Surrogate-model predictions

With ML-predicted r2SCAN+rVV10, we obtain for P4/mbm Ta3B2(111) on R-3m RbTbSe2(10-11) (remark: this method failed a lab check: work of separation) a work of interfacial separation of 1.34 J/m2.
With ML-predicted r2SCAN+rVV10, we obtain for cubic HfRu(110) with a β-Mo₂N(100) overlayer a work of interfacial separation of 3.8 J/m2.
Calculations on monoclinic ZnV₂O₆(101̄) with a cubic LaZn(111) overlayer with ML-predicted r2SCAN+rVV10 (remark: this method failed a lab check: work of separation) yield a work of interfacial separation of 3.22 J/m2.
Calculations on I-42d ZnCN2(110) on Fm-3m KF(100) with ML-predicted r2SCAN+rVV10 yield a work of interfacial separation of 0.37 J/m2.
With ML-predicted r2SCAN+rVV10, we obtain for Cmcm YSi(010) on Fm-3m NbN(100) a work of interfacial separation of 1.71 J/m2.
With ML-predicted r2SCAN+rVV10, we obtain for TiO₂(100) [P4₂/mnm] with a cubic NiAl(110) overlayer (remark: this method failed a lab check: work of separation) a work of interfacial separation of 0.8 J/m2.
Calculations on antifluorite Na₂O(111) with a cubic YZn(111) overlayer with ML-predicted r2SCAN+rVV10 (remark: this method failed a lab check: work of separation) yield a work of interfacial separation of 1.18 J/m2.
With ML-predicted r2SCAN+rVV10, we obtain for N-terminated antiperovskite-type Ti₃AlN(001) with a Mo(110) overlayer (remark: this method has passed no lab check, and failed one on pairs that react) a work of separation (WoS) of 3.8 J/m2.
With ML-predicted r2SCAN+rVV10, we obtain for monoclinic Ba₂Bi₂O₅(100) with a MAX-phase Ti₂AlN(0001) overlayer (remark: this method failed a lab check: work of separation) a work of interfacial separation of 2.69 J/m2.
Calculations on cubic ZnSe₂(110) with a tetragonal FePt(100) overlayer with ML-predicted r2SCAN+rVV10 (remark: this method failed a lab check: work of separation) yield a work of interfacial separation of 1.91 J/m2.
With ML-predicted r2SCAN+rVV10, we obtain for tetragonal FeNi(001) with a CsCl-type ThTe(110) overlayer a work of interfacial separation of 2.4 J/m2.
With ML-predicted r2SCAN+rVV10, we obtain for cubic Mg₂Sn(111) with a cubic SrZrO₃(110) overlayer a work of interfacial separation of 0.99 J/m2.
Calculations on monoclinic Te₂O₅(001) with a tetragonal CoPt(100) overlayer with ML-predicted r2SCAN+rVV10 (remark: this method failed a lab check: work of separation) yield a work of interfacial separation of 1.82 J/m2.
With ML-predicted r2SCAN+rVV10, we obtain for P4/mbm Mo3B2(100) on Pca21 PtGeSe(010) (remark: this method failed a lab check: work of separation) a work of interfacial separation of 2.65 J/m2.
With ML-predicted r2SCAN+rVV10, we obtain for ZrO₂(101) (tetragonal zirconia type) with a K(110) overlayer (remark: this method failed a lab check: a work of adhesion's change between two substrates) a work of separation (WoS) of 0.59 J/m2.
With ML-predicted r2SCAN+rVV10, we obtain for hexagonal Sm(0001) with a hexagonal Hf₅Si₃(101̄0) overlayer a work of interfacial separation of 2.9 J/m2.
Calculations on rock salt-type ZrN(001) with an Al₃Sc(111) overlayer with ML-predicted r2SCAN+rVV10 (remark: this method has passed no lab check, and failed one on pairs that react) yield a work of separation (WoS) of 1.83 J/m2.
Calculations on antiperovskite Sr₃BiN(100) with a 4H SiC(112̄0) overlayer with ML-predicted r2SCAN+rVV10 yield a work of interfacial separation of 1.86 J/m2.
Calculations on α-Ti₂Se(100) with a tetragonal TiAlN₂(001) [rock salt (100)] overlayer with ML-predicted r2SCAN+rVV10 yield a work of interfacial separation of 2.21 J/m2.
With ML-predicted r2SCAN+rVV10, we obtain for tetragonal LaCuOSe(102) with a rhombohedral CuAlO₂(011̄2) overlayer a work of interfacial separation of 0.83 J/m2.
Calculations on P42/mnm RuIn3(001) on Fm-3m YN(100) with ML-predicted r2SCAN+rVV10 yield a work of interfacial separation of 1.1 J/m2.
Calculations on D0a TaNi₃(010) with a tetragonal CuAl₂(211) overlayer with ML-predicted r2SCAN+rVV10 yield a work of interfacial separation of 4.4 J/m2.
With ML-predicted r2SCAN+rVV10, we obtain for tetragonal Zn₃P₂(100) with a fluorite-type PtIn₂(110) overlayer (remark: this method failed a lab check: work of separation) a work of interfacial separation of 1.41 J/m2.
Calculations on Pm-3m AuZn(110) on P63/mmc TaS2(0001) with ML-predicted r2SCAN+rVV10 yield a work of interfacial separation of 0.94 J/m2.
Calculations on cubic LiCl(100) with a fcc Co(111) overlayer with ML-predicted r2SCAN+rVV10 (remark: this method failed a lab check: work of separation) yield a work of interfacial separation of 0.35 J/m2.
With ML-predicted r2SCAN+rVV10, we obtain for tetragonal BaWO₄(112) with a cubic RuAl(110) overlayer (remark: this method failed a lab check: work of separation) a work of interfacial separation of 0.86 J/m2.
With ML-predicted r2SCAN+rVV10, we obtain for rhombohedral GeSb₂Te₄(0001) with a tetragonal CoGa₃(111) overlayer (remark: this method failed a lab check: work of separation) a work of interfacial separation of 0.74 J/m2.
Calculations on rhombohedral RbSmSe₂(101̄4) with a hexagonal NbAu₂(101̄0) overlayer with ML-predicted r2SCAN+rVV10 (remark: this method failed a lab check: work of separation) yield a work of interfacial separation of 1.84 J/m2.
With ML-predicted r2SCAN+rVV10, we obtain for trigonal CaZn₂As₂(101̄1) with a tetragonal ZrAl₃(001) overlayer (remark: this method failed a lab check: work of separation) a work of interfacial separation of 1.26 J/m2.
Calculations on cubic Ge(111) with a PbFCl-type NdOCl(001) overlayer with ML-predicted r2SCAN+rVV10 yield a work of interfacial separation of 0.38 J/m2.
With ML-predicted r2SCAN+rVV10, we obtain for trigonal MgBr₂(0001) with an orthorhombic Cr₃C₂(001) overlayer (remark: this method failed a lab check: work of separation) a work of interfacial separation of 0.38 J/m2.
With ML-predicted r2SCAN+rVV10, we obtain for cubic V₃Sn(100) with a B₂₇-TiB(001) overlayer a work of interfacial separation of 4.43 J/m2.